formula; functional; remark; work of separation [J/m²]
Bi (0001) on top of WC-terminated W2C (110) (ζ-Fe2N structure); ML-r2SCAN+rVV10; this method failed a lab check; 1.6
Nb (110) on top of GeO2 (100) (rutile structure); ML-r2SCAN+rVV10; this method failed a lab check; 3.8